- NaTlSnSe4 (space group I-4): ML-DFT-r2SCAN electronic permittivity by r2SCAN 6.5
- SnGeSe2 (space group P63mc): ML-HSE06, on the structure from r2SCAN+rVV10 electronic permittivity in HSE06 13
- AgAlPo2 (space group P-1): ML-DFT-HSE06 electronic permittivity 9
- CaV7Cr10O32 (space group P63mc): ML-r2SCAN+U and HSE06 electronic permittivity 5.9
- Sb2Te2Se (space group Pnma): ML-DFT-r2SCAN electronic permittivity by r2SCAN 28
- C12H14CoN4O6S2 (space group C2/c): ML-DFT-HSE06 electronic permittivity 2.9
- SrMgMnVF10 (space group P-1): ML-r2SCAN+U and HSE06 electronic permittivity 2.2
- LaLuO3 (space group Pnma): ML-DFT-HSE06 electronic permittivity 4.1
- RbZn2PSe (space group R3m): ML-DFT-r2SCAN electronic permittivity by r2SCAN 6.5
- Ca(BF4)2 (space group Fddd): ML-DFT-HSE06 electronic permittivity 1.9
- Dy2OS2 (space group Pnma): ML-DFT-r2SCAN electronic permittivity by r2SCAN 5.7
- Y5Tl3SeO11 (space group I-4m2): ML-DFT-r2SCAN electronic permittivity 5.4
- C9H10CuN6O (space group P-1): ML-DFT-HSE06 electronic permittivity 2.9
- LaFeO3 (space group R3c): ML-HSE06, on the structure from r2SCAN+U electronic permittivity 5.3
- Sr2TbCu2GaO7 (space group P1): ML-DFT-HSE06 electronic permittivity 4.2
- CuSiTiO5 (space group P3m1): ML-DFT-HSE06 electronic permittivity 3.8
- Zn2Ge3O8 (space group P-3): ML-DFT-r2SCAN electronic permittivity 3.8
- K2NaSiNiF11 (space group Cm): ML-DFT-r2SCAN electronic permittivity 2.2
- Ca4ZrCu2Sn4S11 (space group P21): ML-r2SCAN and r2SCAN+rVV10 electronic permittivity 9
- PbAu2O5 (space group Imma): ML-DFT-r2SCAN electronic permittivity 6.6
- Sr3CaHf4O12 (space group Pm): ML-DFT-r2SCAN electronic permittivity 4.1
- MnZr2O5 (space group Cmcm): ML-HSE06, on the structure from r2SCAN+U electronic permittivity in HSE06 3.8
- CaScO(AsO4) (space group C2/c): ML-DFT-r2SCAN electronic permittivity 3.4
- YAlCl6 (space group R-3): ML-DFT-r2SCAN electronic permittivity by r2SCAN 3.0
- La3NpO4Se3 (space group Amm2): ML-DFT-r2SCAN electronic permittivity 6.7
- LaAgSiO4 (space group C2): ML-DFT-r2SCAN electronic permittivity by r2SCAN 3.8
- Zn2P2Se (space group I-4m2): ML-r2SCANh electronic permittivity 7.7
- Ra2GeS4 (space group Pnma): ML-r2SCAN0 electronic permittivity 4.4
- NaBa2GaSe4 (space group Pnma): ML-DFT-r2SCAN electronic permittivity 5.1
- LaTa2O5N (space group P21): ML-DFT-r2SCAN electronic permittivity 5.7
- CsAlTe2 (space group I4/mcm): ML-DFT-r2SCAN electronic permittivity by r2SCAN 5.1
- Na6CeO5 (space group Cmcm): ML-DFT-r2SCAN electronic permittivity 3.1